Crystal  Space group  System  Functional  Remark  Result
Ga<sub>7</sub>Ti<sub>8</sub>AsF<sub>48</sub>  P-1, no. 2  -  ML-r2SCAN+U  -  formation enthalpy -3.30 eV atom⁻¹
Ba<sub>3</sub>Cu<sub>3</sub>(PO<sub>4</sub>)<sub>4</sub>  C2/c, no. 15  -  ML-HSE  -  estimated energy band gap 3.86 eV
hafnium(IV) oxide  P2<sub>1</sub>/c, no. 14  niobium incorporated on the hafnium sublattice, under the most favorable growth conditions for the defect  ML-r2SCAN with HSE06 band edges  further charges may be stable  E<sub>form</sub> (E<sub>F</sub> at midgap) 0.23 eV
Ti<sub>4</sub>Al<sub>4</sub>C<sub>7</sub>(10-10)  P-3m1, no. 164  -  ML-r²SCAN  -  surface energy 2.10 J m-2
BaSiC<sub>3</sub>(10-10)  P6/mmm, no. 191  -  ML-r²SCAN  -  Cl adsorption energy (r2SCAN) -2.28 eV
Ga<sub>4</sub>SbAs<sub>3</sub>  P-43m, no. 215  nitrogen incorporated on the arsenic sublattice  ML-r2SCAN+rVV10 with HSE06 band edges  further charges may be stable  acceptor level (0/−1) above E<sub>v</sub> 1.01 eV
K<sub>2</sub>NaPO<sub>4</sub>  I4mm, no. 107  temperature: 300  ML-r²SCAN  -  isotropic average of the lattice thermal conductivity tensor at 300 K without isotopic disorder (phonon Boltzmann equation, r2SCAN meta-GGA) 1.33 W/m-K
AlGaN (12.5% Al)/In<sub>0.1875</sub>Al<sub>0.5</sub>Ga<sub>0.3125</sub>N heterostructure (substrate: Mg<sub>0.0625</sub>Zn<sub>0.9375</sub>O(0001))  -  -  ML-HSE06 with spin–orbit coupling  this method failed a lab check  E<sub>c</sub>(In<sub>0.1875</sub>Al<sub>0.5</sub>Ga<sub>0.3125</sub>N) - E<sub>c</sub>(Al<sub>0.125</sub>Ga<sub>0.875</sub>N) -0.06 eV
RbAg(NO3)2  P21/c  -  ML-r²SCAN  -  conduction-band effective mass 3.1 m0
non-crystalline Ta<sub>0.8</sub>Nb<sub>0.12</sub>Hf<sub>0.08</sub>O<sub>2.46</sub>  -  -  ML-r²SCAN  a learned potential made the glass  static relative permittivity 19.4
PtH<sub>6</sub>N<sub>4</sub>O<sub>4</sub>(20-1)  P2<sub>1</sub>/m, no. 11  -  ML-r2SCAN+rVV10  -  surface energy 0.25 J m-2
niobium disilicide(001)  Ccce, no. 68  -  ML-RPBE  -  RPBE adsorption energy of H -0.14 eV
Ag<sub>3</sub>PSe<sub>4</sub>  Pmn2<sub>1</sub>, no. 31  neutral vacant silver site, Ag-rich  ML-r²SCAN  -  formation energy 0.36 eV
ScInTe<sub>3</sub>  P3m1, no. 156  -  ML-r²SCAN  -  effective mass (holes) 0.55 m0
Pt2Ga3 on CdS(10-10)  -  -  ML-r2SCAN with HSE06 band edges  this method failed a lab check  n-SBH 0.32 eV
non-crystalline silicon scandium oxynitride (Sc/(Si+Sc) = 0.03, N/(N+O) = 0.12)  -  -  ML-r²SCAN  a learned potential made the glass  energy of formation per atom -2.66 eV atom⁻¹
Bi<sub>4</sub>Ge<sub>3</sub>O<sub>12</sub>(100) on top of Sr<sub>2</sub>Nb<sub>2</sub>O<sub>7</sub>(010)  -  -  ML-r2SCAN+rVV10 with HSE06 band edges  -  E<sub>v</sub>(Bi<sub>4</sub>Ge<sub>3</sub>O<sub>12</sub>) - E<sub>v</sub>(Sr<sub>2</sub>Nb<sub>2</sub>O<sub>7</sub>) 0.33 eV
In<sub>0.5625</sub>Ga<sub>0.4375</sub>As<sub>0.1875</sub>P<sub>0.8125</sub>/In<sub>0.4375</sub>Al<sub>0.5625</sub>As<sub>0.6875</sub>Sb<sub>0.3125</sub> heterostructure (substrate: InAs(001))  -  -  ML-HSE06 with spin–orbit coupling  this method failed a lab check  E<sub>v</sub>(In<sub>0.5625</sub>Ga<sub>0.4375</sub>As<sub>0.1875</sub>P<sub>0.8125</sub>) - E<sub>v</sub>(In<sub>0.4375</sub>Al<sub>0.5625</sub>As<sub>0.6875</sub>Sb<sub>0.3125</sub>) -0.08 eV
GaF<sub>3</sub>(10-14)/SrMg<sub>2</sub>Bi<sub>2</sub>(0001) interface, fit 2  -  -  ML-r2SCAN+rVV10  this method failed a lab check  interface separation energy 1.32 J m-2
LaSc<sub>0.75</sub>In<sub>0.25</sub>O<sub>3</sub>/CaHfO<sub>3</sub> heterostructure (substrate: Ba<sub>0.5</sub>Pb<sub>0.5</sub>Hf<sub>0.5</sub>Ti<sub>0.5</sub>O<sub>3</sub>(001))  -  -  an ML model of a dielectric-dependent hybrid with spin–orbit coupling  this method failed a lab check  E<sub>c</sub>(CaHfO<sub>3</sub>) - E<sub>c</sub>(LaSc<sub>0.75</sub>In<sub>0.25</sub>O<sub>3</sub>) -0.27 eV
non-crystalline Al<sub>0.24</sub>Ge<sub>0.25</sub>Se<sub>0.51</sub>  -  -  ML-r2SCAN+rVV10  a learned potential made the glass  E-modulus 38.1 GPa
Ca<sub>2</sub>ScNbO<sub>6</sub>  P2<sub>1</sub>/c, no. 14  vacant oxygen site  ML-r2SCAN with HSE06 band edges  further charges may be stable  donor level (+1/0) above E<sub>v</sub> 4.39 eV
WSi2As4  R3m  -  ML-r²SCAN  -  direction-averaged coefficient of linear thermal expansion (CLTE) at 300 K 7.2 ppm/°C
LaTa3O9  Pnma  Ti on Ta's site  ML-HSE  further charges may be stable  acceptor level (0/−1) above E<sub>v</sub> 0.66 eV
MnRhSn  P6<sub>3</sub>/mmc, no. 194  -  ML-r²SCAN  -  estimated energy band gap 0.00 eV
SrY<sub>2</sub>O<sub>4</sub>(001) on top of Ca<sub>2</sub>Si(001)  -  -  ML-r2SCAN+rVV10 with HSE06 band edges  -  E<sub>v</sub>(SrY<sub>2</sub>O<sub>4</sub>) - E<sub>v</sub>(Ca<sub>2</sub>Si) -4.31 eV
amorphous As41Al38La21 oxide  -  -  an ML model of a learned potential  -  dens. 4.11 g/cm^3
bilayer of GaTe  -  -  ML-r2SCAN+rVV10  this method failed a lab check  separation work 0.232 J m-2
Ti<sub>4</sub>Zn<sub>2</sub>O  C2/m, no. 12  -  ML-r²SCAN  -  electrical resistivity at 300 K 75 μΩ-cm
Ca2GeSe2S2  Ama2  (120) surface  ML-r2SCAN+rVV10  -  surface energy 0.56 J m-2
Cd<sub>2</sub>HfZrN<sub>4</sub>(001)  P-1, no. 2  -  ML-r²SCAN  -  ionization potential 4.22 eV
HfNiIrZn  I-4m2  -  ML-r²SCAN  -  estimated energy band gap 0.00 eV